Predictions of a model fitted to DFT for possibly hypothetical materials (not first-principles results):

formula, theory, remark, per-atom formation energy [eV atom⁻¹]
"a-Ge-B-Al-Zr (19 at.% B, 11 at.% Al and 6 at.% Zr, balance Ge)", ML-DFT-r2SCAN, a learned potential made the glass, 0.1
amorphous silicon boron calcium oxide (Si0.77B0.2Ca0.03O1.87), ML-r²SCAN+rVV10, a learned potential made the glass, -2.9
amorphous hafnium zirconium silicon oxide (Hf0.71Zr0.2Si0.09O2), ML-r²SCAN+rVV10, a learned potential made the glass, -3.6
amorphous Al85Zr15 oxynitride with 40% N, ML-r²SCAN+rVV10, a learned potential made the glass, -2.5
"a-Te-Sb-B-Se (25 at.% Sb, 24 at.% B and 20 at.% Se, balance Te)", ML-r²SCAN+rVV10, a learned potential made the glass, -0.1
"a-S-Ge-Te (38 at.% Ge and 20 at.% Te, balance S)", ML-r²SCAN+rVV10, a learned potential made the glass, -0.1
"a-Te-Se-Sb-Ge (23 at.% Se, 6 at.% Sb and 5 at.% Ge, balance Te)", ML-r²SCAN+rVV10, a learned potential made the glass, 0.1
"amorphous tantalum tungsten titanium aluminum oxide (W/(Ta+W+Ti+Al) = 0.25, Ti/(Ta+W+Ti+Al) = 0.25, Al/(Ta+W+Ti+Al) = 0.23)", ML-r²SCAN+rVV10, a learned potential made the glass, -2.9
amorphous Ta71Al29 oxynitride with 38% N, ML-r²SCAN+rVV10, a learned potential made the glass, -2.3
amorphous Co39Fe26B23Nb12, ML-DFT-r2SCAN, a learned potential made the glass, 0.0
amorphous S63K26P8Na3 oxide, ML-r²SCAN+rVV10, a learned potential made the glass, -2.0
amorphous Al61Sr39 oxide, ML-r²SCAN+rVV10, a learned potential made the glass, -3.3